Estimates, from a fitted model

Columns: ML-estimated bulk modulus K [GPa]; ML-estimated Young modulus [GPa]; ML-estimated hardness [GPa]; ML-estimated formation enthalpy [eV/atom]; ML-estimated thermal conductivity [W/(m K)]
Ba2Ir0.25Pb0.75O4 | 89, 90, 4.55, -2.25, 1.26
NbC0.6748Ru0.2892 | 260, 331, 8.5, -0.53, 18.0
Ba2Ti3Si2Sn2 | 56, 90, 4.26, -0.61, 2.10
CaCu3Zr4O12 | 190, 234, 11.4, -2.86, 2.85
Al2Pr2BaO7 | 154, 233, 11.2, -3.60, 3.09
Sr2MnO2Cu2Se2 | 68, 91, 3.09, -1.73, 1.88
BiLiI4O12 | 37.5, 49.3, 2.67, -0.65, 0.90
CuLaAs2 | 86, 100, 3.20, -0.93, 14.3
AlNb2Rb7F20 | 23.4, 32.6, 1.51, -3.34, 1.06
SbPPb4O8 | 36.2, 46.1, 2.48, -1.64, 0.91
Ta0.24V2.76Sb2 | 88, 122, 4.08, -0.27, 2.95
MnBaH9 | 27.2, 47.2, 2.08, -0.18, 2.24
PdMn2 | 108, 148, 3.47, -0.28, 33.0
Mn3.75Cr1.25Si3 | 163, 275, 11.6, -0.35, 5.8
YCuAs | 88, 138, 4.53, -0.97, 2.83
CoGe2Ni2SiSm | 138, 169, 6.9, -0.62, 19.8